Surrogate-model predictions for real and hypothetical materials.

ML-r2SCAN+rVV10 with HSE06 band edges run on Pt(100) deposited on BeSe(100) (remark: this method failed a lab check) finished: electron barrier = 2.24 eV
ML-r2SCAN+rVV10 with HSE06 band edges run on Au(100) deposited on TlErS2(0001) (remark: this method failed a lab check; 4f levels left out) finished: electron barrier = 1.59 eV
ML-r2SCAN+rVV10 with HSE06 band edges run on NdCd(111) deposited on Sr2Si(100) (remark: this method failed a lab check; 4f levels left out) finished: electron barrier = 0.12 eV
ML-r2SCAN+rVV10 with HSE06 band edges run on Fe3Si(111) deposited on ferroelectric orthorhombic ZrO2(100) (remark: this method failed a lab check) finished: electron barrier = 1.33 eV
ML-r2SCAN+rVV10 with HSE06 band edges run on AlB2(0001) deposited on ScTaO4(110) (remark: this method failed a lab check) finished: electron barrier = 1.27 eV
ML-r2SCAN+rVV10 with HSE06 band edges run on ScS(100) deposited on Y2O3(110) (remark: this method failed a lab check) finished: electron barrier = 1.01 eV
ML-r2SCAN+rVV10 with HSE06 band edges run on TiO(001) deposited on LiAlSi(110) (remark: this method failed a lab check) finished: electron barrier = 0.17 eV
ML-r2SCAN+rVV10 with HSE06 band edges run on Im-3m Nb(110) on P2/c ScTaO4(110) (remark: this method failed a lab check) finished: electron barrier = 1.28 eV
ML-r2SCAN+rVV10 with HSE06 band edges run on bcc W(110) deposited on cubic C(110) (remark: this method failed a lab check) finished: electron barrier = 4.24 eV
ML-r2SCAN+rVV10 with HSE06 band edges run on Re(0001) deposited on Sb2S3(101) (remark: this method failed a lab check) finished: electron barrier = 0.96 eV
ML-r2SCAN+rVV10 with HSE06 band edges run on ZrTe(10-10) deposited on AlPO4(0001) (remark: this method failed a lab check) finished: electron barrier = 3.90 eV
ML-r2SCAN+rVV10 with HSE06 band edges run on TiSi(001) deposited on CuInTe2(001) (remark: this method failed a lab check) finished: electron barrier = 0.50 eV
ML-r2SCAN+rVV10 with HSE06 band edges run on ErSb(100) deposited on CuGaS2(110) (remark: this method failed a lab check; 4f levels left out) finished: electron barrier = 1.01 eV
ML-r2SCAN+rVV10 with HSE06 band edges run on Nb2C(100) deposited on hexagonal BN(0001) (remark: this method failed a lab check) finished: electron barrier = 1.58 eV
ML-r2SCAN+rVV10 with HSE06 band edges run on TaN(11-20) [P-6m2] deposited on InF3(0001) (remark: this method failed a lab check) finished: electron barrier = 0.18 eV
ML-r2SCAN+rVV10 with HSE06 band edges run on P6/mmm AlB2(10-11) on P4mm PbTiO3(100) (remark: this method failed a lab check) finished: electron barrier = 0.31 eV
ML-r2SCAN+rVV10 with HSE06 band edges run on Nb21S8(110) deposited on ZnSnAs2(110) (remark: this method failed a lab check) finished: electron barrier = 0.24 eV
ML-r2SCAN+rVV10 with HSE06 band edges run on YPt2(110) deposited on RbIO3(11-20) (remark: this method failed a lab check) finished: electron barrier = 1.06 eV
ML-r2SCAN+rVV10 with HSE06 band edges run on LaRh(010) deposited on CuGaSe2(101) (remark: this method failed a lab check) finished: electron barrier = 0.29 eV
ML-r2SCAN+rVV10 with HSE06 band edges run on Im-3m Nb(110) on Pnnm RuSb2(010) (remark: this method failed a lab check) finished: electron barrier = -0.10 eV
ML-r2SCAN+rVV10 with HSE06 band edges run on YSi(111) deposited on ScF3(100) (remark: this method failed a lab check) finished: electron barrier = 1.35 eV
ML-r2SCAN+rVV10 with HSE06 band edges run on Pm-3n Mo3Ga(111) on C2/c SrGa4O7(110) (remark: this method failed a lab check) finished: electron barrier = 0.55 eV
ML-r2SCAN+rVV10 with HSE06 band edges run on TaC(100) deposited on tetragonal BaTiO3(110) (remark: this method failed a lab check) finished: electron barrier = 0.03 eV
ML-r2SCAN+rVV10 with HSE06 band edges run on P-6m2 NbN(10-10) on I4/mmm Bi2O2Te(112) (remark: this method failed a lab check) finished: electron barrier = 0.08 eV
ML-r2SCAN+rVV10 with HSE06 band edges run on P63/mmc Re(0001) on C2/m SrBi2O4(100) (remark: this method failed a lab check) finished: electron barrier = 0.64 eV
ML-r2SCAN+rVV10 with HSE06 band edges run on Pm-3m TmAu(110) on P42/nmc HfO2(100), fit 2 (remark: this method failed a lab check; 4f levels left out) finished: electron barrier = 1.43 eV
ML-r2SCAN+rVV10 with HSE06 band edges run on CoPt(001) deposited on SrNb2O6(011) (remark: this method failed a lab check) finished: electron barrier = 0.81 eV
ML-r2SCAN+rVV10 with HSE06 band edges run on TmMg(110) deposited on cubic ZrO2(110) (remark: this method failed a lab check; 4f levels left out) finished: electron barrier = 0.48 eV
ML-r2SCAN+rVV10 with HSE06 band edges run on NbB2(10-11) deposited on InGaSb2(100) [zincblende (110)] (remark: this method failed a lab check) finished: electron barrier = -0.17 eV
ML-r2SCAN+rVV10 with HSE06 band edges run on δ-NbN(100) deposited on ZnTe(110) (remark: this method failed a lab check) finished: electron barrier = 1.01 eV
ML-r2SCAN+rVV10 with HSE06 band edges run on Pm-3m ScPt(110) on C2/c Nb2O5(100) (remark: this method failed a lab check) finished: electron barrier = 0.29 eV
ML-r2SCAN+rVV10 with HSE06 band edges run on Pm-3m FeCo(110) on C2/m AlNbO4(001) (remark: this method failed a lab check) finished: electron barrier = 0.87 eV